| Crystal | Space group | Functional | Electron effective mass m* [m_0] |
|---|---|---|---|
| triclinic Ca<sub>8</sub>(OH)<sub>14</sub>Te·H<sub>2</sub>O | P1, no. 1 | ML-r2SCAN+rVV10 | 0.63 |
| tetragonal Zr<sub>3</sub>Tl<sub>4</sub>Te<sub>8</sub> | P4/mnc, no. 128 | ML-r2SCAN+rVV10 | 0.57 |
| rhombohedral Al<sub>4</sub>ZnAs<sub>4</sub>S | R3m, no. 160 | ML-r²SCAN | 0.36 |
| Rb6O(SbO4)Cl | F-43m | ML-r2SCAN+rVV10 | 0.48 |
| monoclinic CdCuAgSiSe<sub>4</sub> | Pc, no. 7 | ML-r2SCAN+rVV10 | 0.136 |
| orthorhombic Cu<sub>2</sub>RaO<sub>3</sub> | Cmmm, no. 65 | ML-r2SCAN+U | 2.28 |
| Nb2V5O10 | Cm | ML-r2SCAN+U | 6.0 |
| monoclinic CuBiH<sub>2</sub>Pb<sub>2</sub>O<sub>6</sub> | P2<sub>1</sub>, no. 4 | ML-r²SCAN | 2.29 |
| La3HfAl3C4O7 | P-1 | ML-HSE06 with spin-orbit coupling where it matters, over all directions | 1.04 |
| tetragonal ReMnPb<sub>2</sub>O<sub>6</sub> | I4mm, no. 107 | ML-r2SCAN+U | 1.61 |
| triclinic CoZn<sub>3</sub>Ca<sub>4</sub>Si<sub>8</sub>O<sub>24</sub> | P1, no. 1 | ML-r2SCAN+U | 0.56 |
| triclinic Bi<sub>3</sub>AlCs<sub>4</sub>Se<sub>4</sub>S<sub>4</sub> | P-1, no. 2 | ML-r²SCAN | 0.80 |
| triclinic Ge<sub>39</sub>H<sub>31</sub>NO<sub>4</sub>S | P1, no. 1 | ML-r2SCAN+rVV10 | 1.04 |
| Lu4CrOS6 | Pmn21 | ML-r²SCAN | 3.1 |
| K2RbLaF6 | P1 | ML-r²SCAN | 0.61 |
| RbK2BiS3 | P213 | ML-r2SCAN+rVV10 | 3.2 |